At the ML-r²SCAN0 level, RbBeF3 (space group P212121) shows a predicted band-gap energy of 7.71 eV. According to ML-r²SCAN+U, Pb2PdO(MoO4)2 (space group P2_1/c, No. 14) has a predicted band-gap energy of 1.88 eV. At the ML-r²SCAN+U level, CrMo31O48 (space group R3) shows a predicted band-gap energy of 2.11 eV. At the ML-r2SCAN level, W4Mo5Cr (space group P4/mmm, No. 123) shows a predicted band-gap energy of 0.00 eV.